# Values estimated by a neural network (not simulated directly)

1. a-Ta<sub>0.55</sub>Zn<sub>0.45</sub>O<sub>1.825</sub>: ML-r²SCAN with HSE06's shift (remark: a learned potential made the glass; this method failed a lab check) predicted Tauc optical gap 4.67 eV
2. Ta<sub>2</sub>O<sub>5</sub>(110)–RuAl(110) interface: ML-r²SCAN+rVV10 with HSE06 band edges barrier height Φ<sub>Bn</sub> 1.63 eV
3. CsHf2Ga8Ir in I-4m2: ML-r2SCAN bulk elastic modulus 64 GPa
4. a-Y<sub>0.35</sub>Al<sub>0.25</sub>Ge<sub>0.23</sub>Ta<sub>0.17</sub>O<sub>1.785</sub>: ML-HSE06 (remark: a learned potential made the glass) predicted bandgap energy with band tails included 5.11 eV
5. KNa3Pa2Ta2O12 in C2, Pa and Na on each other's sites, charge: 0: ML-r2SCAN energy required to interchange two atoms on nearby lattice sites 1.73 eV
6. Hf3Ga in Pm-3m, (100) surface: ML-r2SCAN WF 3.93 eV
7. SrO(001)–Au(111) interface: ML-r²SCAN+rVV10 with HSE06 band edges barrier height Φ<sub>Bn</sub> 3.25 eV
8. Na2Se in Fm-3m, Br on Se's site: ML-HSE06 (remark: further charges may be stable) (+/0) charge transition level above the VBM 2.99 eV